Estimates from a network trained on simulations for known or invented materials

* In₂PtSc₆ (P6̄2m): ML-DFT (r2SCAN) ρλ figure of merit along the worst transport axis 62 ×10⁻¹⁶ Ω m²
* Al2SiTe (I-42d), at 300 K: ML-r²SCAN+rVV10 median free path of the heat carriers 217 nm
* OsP4 (P21/c): ML-DFT (r2SCAN) energy offset between the first and second valence bands 0.05 eV
* Ra3Ge2Si2Te (P21/m): ML-r²SCAN+rVV10 Young modulus 37 GPa
* C₂₈H₂₄N₈O₁₀Cd (P1̄): ML-r²SCAN+rVV10 shifted to the HSE06 gap optical anisotropy Δn (589 nm) 0.6
* Ti5In2Sn (I4/mmm): ML-DFT (r2SCAN) net magnetization 0.00 μB per atom
* Ta6ZnGaRu4Rh4 (R3): ML-DFT (r2SCAN) Poisson coefficient 0.35
* SnMgSb₂ (I4/mcm): ML-r²SCAN+rVV10 ε″ (interband, 5 eV) 8.2
* BiFe₂Te₃ (P2₁/m): ML-r²SCAN+rVV10 12 component of the elastic stiffness tensor in Voigt notation 16 GPa
* TlSbSe(101̄2) slab (P3₂), from the bulk band edges: ML-hybrid DFT (HSE06) electron affinity χ 3.8 eV
* Sn₃La₂ (R3̄m): ML-DFT (r2SCAN) R at λ = 633 nm 55 %
* CuZr₂La (P4mm): ML-DFT (r2SCAN) R at λ = 650 nm 65 %
* Ca₂Ge₄AgGa₃ (P4̄m2): ML-DFT (r2SCAN) bandwidth of hyperbolic dispersion 0.53 eV
* IrNi₂ (Cmmm): ML-DFT (r2SCAN) magnitude of the spin polarization at the Fermi level 36 %
* RhTaZr₂ (P4/mmm): ML-DFT (r2SCAN) ωp,min 3.3 eV
* KSrVO4 (P212121): ML-DFT (r2SCAN) strongest infrared line wavenumber 817 cm-1
* InCo₂MnC (P4/mmm): ML-DFT (r2SCAN) ωp,min 2.2 eV
* TaSn₃CuNi₁₆PTeSe (I4mm): ML-DFT (r2SCAN) D(EF) 0.45 per eV per atom
* LaMoS₂ (P3): ML-r²SCAN+rVV10 net magnetization 0.00 μB per atom
* PtCuSi (P4/nmm): ML-DFT (r2SCAN) 13 component of the elastic stiffness tensor in Voigt notation 152 GPa
* Pm3̄m TbHg (110)/I4₁/amd HfSiO₄ (101): ML-r²SCAN+rVV10 shortest nearest-neighbour distance across the interface 2.3 Å
* Ru₂Ir₂CrMn₂Ta (Amm2): ML-DFT (r2SCAN) solar absorptance of an opaque sample 40 %
* AgMg (110) on top of α-MoB-type MoB (110): ML-r²SCAN+rVV10 (remark: this method failed a lab check) W_adh (upper limit 2 × metal surface energy) 2.2 J m⁻²
* SnTl₂HfTeS₇ (Pmc2₁): ML-hybrid DFT (HSE06) predicted minimum vertical gap between the valence and conduction bands 1.4 eV
* Nb₃Y₆Sr₂K₃O₂₄ (P2₁/m): ML-r²SCAN with spin–orbit coupling conduction-electron spin splitting 0 meV
* Y5Au4Al (P4/mmm): ML-DFT (r2SCAN) ε″ (interband, 1.25 eV) 19
* WMgO₄ (C2/m), vacancy on the O sublattice, under the most favorable growth conditions for the defect: ML-r²SCAN with HSE06 band edges (remark: further charges may be stable) defect formation energy at the valence band maximum (q = +2) -4.5 eV
* CaTa2Ir3Sb3 (Cc): ML-DFT (r2SCAN) predicted minimum vertical gap between the valence and conduction bands 1.2 eV
* NdZnIn2OF5 (P-1): ML-DFT (r2SCAN) (remark: 4f levels left out) predicted minimum vertical gap between the valence and conduction bands 2.0 eV
* RhBiGaCa₅ (P6mm): ML-DFT (r2SCAN) max. plasma freq. 2.3 eV
* CuIrRhTa (P4/m): ML-DFT (r2SCAN) ε″ (interband, 5 eV) 12
* GaBiNiHf (F4̄3m): ML-DFT (r2SCAN) wavelength of the dip in R(λ) 493 nm